A fitted model's guesses for real and hypothetical materials (not calculations):

Task: estimate the ML-r²SCAN result for Ti7Al2ZnIn3SnAu2 [Pm].
Answer: formation energy from the elements -0.36 eV atom⁻¹

Q: What does ML-r²SCAN give for YIrP [I41md]?
A: The formation energy from the elements is -1.35 eV atom⁻¹.